Estimates for ideal, clean interfaces

crystal & method & remark & work of separation [J/m²] \\
\hline
SrMoO$_4$(001) with a Mo(110) overlayer & estimated r2SCAN+rVV10 & this method failed a lab check: a work of adhesion's change between two substrates & 1.52 \\
fcc Cu(100)/orthorhombic BaGeO$_3$(001) junction & estimated r2SCAN+rVV10 & this method failed a lab check: work of separation & 0.77 \\
Li$_2$SiO$_3$(100) with an Ir(111) overlayer & estimated r2SCAN+rVV10 & this method failed a lab check: a work of adhesion's change between two substrates & 0.62 \\
Pm-3n Nb3Te(110) on R-3c LaAlO3(11-20) & estimated r2SCAN+rVV10 & this method failed a lab check: work of separation & 2.29 \\
Sr-terminated SrZrO$_3$(101) with a Sn(100) overlayer & estimated r2SCAN+rVV10 & this method failed a lab check: a work of adhesion's change between two substrates & 0.79 \\
tetragonal TaAs(103)/orthorhombic K$_2$PtS$_2$(011) junction & estimated r2SCAN+rVV10 & this method failed a lab check: work of separation & 0.43 \\
P-3m1 NiTe2(0001) on Pm-3m MgAu(110) & estimated r2SCAN+rVV10 & - & 1.02 \\
fluorite ThO$_2$(111)/triclinic Bi$_4$O$_7$(010) junction & estimated r2SCAN+rVV10 & - & 0.36 \\
rhombohedral SmSI(0001)/β-YSF(0001) junction & estimated r2SCAN+rVV10 & - & 0.25 \\
hexagonal Al$_5$C$_3$N(0001)/rhombohedral SnSb$_2$Te$_4$(0001) junction & estimated r2SCAN+rVV10 & - & 0.38 \\
cubic NdSe(100)/Pu2C3-type Y$_2$C$_3$(100) junction & estimated r2SCAN+rVV10 & - & 1.34 \\
tetragonal FeNi(101)/hexagonal GaN(11$\bar{2}$0) junction & estimated r2SCAN+rVV10 & this method failed a lab check: work of separation & 2.41 \\
rhombohedral LiPb(11$\bar{2}$0)/antifluorite K$_2$Te(111) junction & estimated r2SCAN+rVV10 & this method failed a lab check: work of separation & 0.36 \\
tetragonal Ti$_5$Te$_4$(110)/orthorhombic V$_3$B$_4$(001) junction & estimated r2SCAN+rVV10 & - & 2.36 \\
I4/mmm NbPd3(101) on R-3m NaTlO2(10-14) & estimated r2SCAN+rVV10 & this method failed a lab check: work of separation & 3.92 \\
WC-type ZrTe(11$\bar{2}$0)/rock-salt LiF(100) junction & estimated r2SCAN+rVV10 & this method failed a lab check: work of separation & 0.23 \\